ML-DFT-r2SCAN gives tetragonal AuIr₆Sn₈YCa₄ [P4̄m2] a resistivity times mean free path along worst axis of 55 ×10⁻¹⁶ Ω m².
ML-DFT-r2SCAN predicts that Tc2NiIr [Cmmm] has a resistivity times mean free path along worst axis of 9.6 ×10⁻¹⁶ Ω m².
ML-DFT-r2SCAN predicts that Ti3Nb2VSb6Rh6 [Amm2] has a resistivity times mean free path along worst axis of 92 ×10⁻¹⁶ Ω m².
ML-DFT-r2SCAN predicts that trigonal Ni₈Ir₂Co [P3m1] has a resistivity times mean free path along worst axis of 16.3 ×10⁻¹⁶ Ω m².
ML-DFT-r2SCAN gives tetragonal Rh₄TiSc₃ [P4/mmm] a resistivity times mean free path along worst axis of 15.9 ×10⁻¹⁶ Ω m².
ML-DFT-r2SCAN predicts that tetragonal AlMnMo [I4mm] has a resistivity times mean free path along worst axis of 36.6 ×10⁻¹⁶ Ω m².
ML-DFT-r2SCAN predicts that YSn3Co8 [R3m] has a resistivity times mean free path along worst axis of 21.4 ×10⁻¹⁶ Ω m².
ML-DFT-r2SCAN gives CaLa6Zn2 [C2/m] a resistivity times mean free path along worst axis of 35.4 ×10⁻¹⁶ Ω m².
ML-DFT-r2SCAN gives Ba2Sr2AlIn4 [P2/m] a resistivity times mean free path along worst axis of 74 ×10⁻¹⁶ Ω m².
ML-r²SCAN+rVV10 gives Pd2IrS6 [C2/m] a resistivity times mean free path along worst axis of 79 ×10⁻¹⁶ Ω m².
ML-DFT-r2SCAN gives monoclinic GaBe₆La₂Ge [C2/m] a resistivity times mean free path along worst axis of 28.6 ×10⁻¹⁶ Ω m².
ML-DFT-r2SCAN predicts that monoclinic In₃Ti₉O₂ [C2] has a resistivity times mean free path along worst axis of 57 ×10⁻¹⁶ Ω m².
ML-DFT-r2SCAN predicts that MgTi2Co2Ir2Al [P-4m2] has a resistivity times mean free path along worst axis of 21.9 ×10⁻¹⁶ Ω m².
ML-DFT-r2SCAN gives tetragonal HfYPTe [P4/mmm] a resistivity times mean free path along worst axis of 67 ×10⁻¹⁶ Ω m².
ML-DFT-r2SCAN predicts that orthorhombic Ag₂Sc₇Se₂ [Imm2] has a resistivity times mean free path along worst axis of 97 ×10⁻¹⁶ Ω m².
ML-DFT-r2SCAN predicts that orthorhombic In₅Rh₆Mg [Cmmm] has a resistivity times mean free path along worst axis of 25.5 ×10⁻¹⁶ Ω m².